Approximate values from a learned model (not simulated directly).

1. Bi1 Se3 Sn1(0001) surface [R3̄, rhombohedral]: ML-r2SCAN+rVV10 ionization energy 5.59 eV
2. Cd1 O7 Sr2 Zr2(101) surface [P4̄2₁m, tetragonal]: ML-DFT (r2SCAN) ionization energy 5.27 eV